Machine-learning estimates, not calculations

surrogate HSE06 run on c-In2O3, Ge-on-In substitution complexed with a Ca-on-In substitution (Ge(In)–Ca(In)) finished: binding energy (positive if they attract) (Ca_In(0) + Ge_In(+1) → Ca_In–Ge_In(+1)) = 0.4 eV
ML-r²SCAN run on ZnO [P63mc], vanadium migration by the interstitial mechanism, wurtzite, charge +5 finished: migration barrier = 1.68 eV
surrogate HSE06 run on AlN, interstitial Co complexed with a Zn-on-Al substitution (Co(i)–Zn(Al)) (remark: shallow levels aren't counted) finished: transition level above valence band (+1/0) = 2.31 eV
ML-HSE06 run on α-quartz SiO2 [P3221, trigonal], interstitial Na complexed with interstitial Na (Na(i)–Na(i)) finished: binding energy (positive if they attract) (Na_i(-1) + Na_i(+1) → Na_i–Na_i(0)) = 2.23 eV
ML-predicted HSE06 run on monoclinic Ga2O3, O self-interstitial complexed with an I-on-O substitution (O(i)–I(O)) finished: binding energy (positive if they attract) (I_O(+1) + O_i(0) → I_O–O_i(+1)) = 0.31 eV
ML-r²SCAN run on TiN [Fm-3m], Al migration by the vacancy mechanism, rock-salt, on N's site, paired with a vacancy of N finished: migration barrier = 4.08 eV
ML-HSE06 run on GaN, Ga self-interstitial complexed with a missing N atom (Ga(i)–V(N)) (remark: shallow levels aren't counted) finished: transition level above valence band (+2/+1) = 2.4 eV
estimated HSE06 run on 2H-MoS2 [P63/mmc], Zn on Mo's site next to interstitial F finished: binding energy (positive if they attract) (Fermi level at the conduction band's bottom) = -0.9 eV
surrogate HSE06 run on 2H-WSe2, O-on-Se substitution complexed with a B-on-W substitution (O(Se)–B(W)) finished: binding energy (positive if they attract) (B_W(0) + O_Se(0) → B_W–O_Se(0)) = 0.07 eV
ML-predicted HSE06 run on Si, substitutional Ge complexed with substitutional F (Ge(Si)–F(Si)) finished: binding energy (positive if they attract) (between neutral defects) = 0.49 eV
ML-HSE06 run on monoclinic HfO2 [P21/c], Be on Hf's site next to Ti on Hf's site finished: binding energy (positive if they attract) (between neutral defects) = 0.44 eV
surrogate r²SCAN run on ZrO2 [P21/c, monoclinic], V(Zr)-mediated B(Zr) diffusion, monoclinic, 5- charge state finished: migration barrier = 2.49 eV
surrogate HSE06 run on α-Al2O3 [R-3c, rhombohedral], O self-interstitial complexed with a Cl-on-O substitution (O(i)–Cl(O)) (remark: shallow levels aren't counted) finished: transition level above valence band (+3/+2) = 0.15 eV
surrogate HSE06 run on Si2N2O [Cmc21, orthorhombic], interstitial H complexed with an In-on-Si substitution (H(i)–In(Si)) (remark: shallow levels aren't counted) finished: transition level above valence band (+1/0) = 0.11 eV
ML-estimated HSE06 run on zinc-blende SiGe, interstitial O complexed with a H-on-Si substitution (O(i)–H(Si)), ordered alloy (remark: shallow levels aren't counted) finished: transition level above valence band (-1/-2) = 0.71 eV
ML-HSE06 run on HfZrO4 [Pc, monoclinic], F-on-O substitution complexed with a Be-on-Hf substitution (F(O)–Be(Hf)), ordered alloy finished: binding energy (positive if they attract) (Be_Hf(-2) + F_O(+1) → Be_Hf–F_O(-1)) = 1.02 eV
estimated HSE06 run on 4H-SiC, interstitial Ni complexed with a B-on-Si substitution (Ni(i)–B(Si)) finished: binding energy (positive if they attract) (Fermi level at the valence band's top) = 1.77 eV
surrogate r²SCAN run on HfSiO4 [I41/amd, tetragonal], diffusion of interstitial Ar, zircon-type, neutral charge state finished: migration barrier = 0.17 eV
ML-HSE06 run on InGaZnO4 [P2/m], B on In's site next to interstitial F, an ordered alloy (remark: shallow levels aren't counted) finished: transition level above valence band (0/-1) = 1.42 eV
surrogate HSE06 run on cubic BAs [F-43m], C on As's site next to Ca on B's site (remark: shallow levels aren't counted) finished: transition level above valence band (0/-1) = 0.68 eV
estimated HSE06 run on rutile TiO2 [P42/mnm, tetragonal], interstitial H complexed with interstitial C (H(i)–C(i)) finished: binding energy (positive if they attract) (C_i(+4) + H_i(+1) → C_i–H_i(+5)) = 0.2 eV
ML-estimated HSE06 run on C [Fd-3m], S on C's site next to interstitial Li finished: binding energy (positive if they attract) (between neutral defects) = 2.78 eV
ML-estimated HSE06 run on cassiterite (SnO2), N-on-O substitution complexed with a N-on-O substitution (N(O)–N(O)) (remark: shallow levels aren't counted) finished: transition level below conduction band (+2/0) = 0.99 eV
ML-predicted r²SCAN run on Cu, vacancy-mediated vanadium diffusion on the Cu sublattice finished: migration barrier = 0.8 eV